Calculated results with some random noise added

{"compound": "monoclinic ZrO2", "system": "substitutional Ga on the Zr site adjacent to Sc on the Zr sublattice", "method": "approximate HSE06", "remark": "the host may rearrange around Ga_Zr–Sc_Zr(0)", "energy of the 0/-2 transition above the valence band top [eV]": 1.79}
{"compound": "wurtzite GaN", "system": "nearest-neighbour pair of one B atom in place of a host Ga atom and the Al-on-Ga substitution", "method": "approximate HSE06", "binding energy of the pair in charge state +1 [eV]": -0.04}